Crystal  Space group  System  Functional  Result
CoHfF6  P-1  at 300 K  ML-r²SCAN+rVV10  median mean free path (MFP) of heat-conducting phonons 8.2 nm
O<sub>2</sub>Sc<sub>3</sub>U<sub>2</sub>  C2/m  -  ML-r²SCAN  ε<sub>2</sub>^inter(3 eV) 11.4
ordered Si<sub>0.3125</sub>Sn<sub>0.6875</sub>  Pma2  -  ML-r²SCAN  real part ε<sub>1</sub> of the complex permittivity for 633 nm light 6.2
CuS<sub>3</sub>Zr  P2<sub>1</sub>/m  -  ML-r²SCAN+rVV10  E<sub>ZPE</sub> 38.3 meV per atom